Surrogate-model predictions for real and hypothetical materials (not calculations).

ML-r2SCAN+rVV10 run on K6NaCu7Te7 (P-1) finished: mean lattice thermal conductivity with one isotope of each element at 300 K by the Boltzmann equation in r2SCAN = 0.57 W/(m K)
ML-r2SCAN meta-GGA run on Ti3NiRu2 (P4/mmm) finished: plasma frequency = 3.69 eV
ML-r2SCAN meta-GGA run on LaScNpO6 (P-31c) finished: electron effective mass = 26.2 electron masses
ML-r2SCAN meta-GGA run on La2Zn10Fe5Te3Ir20 (I4/mmm) finished: predicted band gap = 0.00 eV